Learned estimates of DFT results for possibly hypothetical materials (not first-principles results):

[ML-DFT (r2SCAN)] Ti4Se3S(10-13) surface (P-6m2): work function = 3.45 eV
[ML-DFT (r2SCAN)] Ca3GeS(110) surface (Imma), from the bulk band edges: ionization energy = 2.87 eV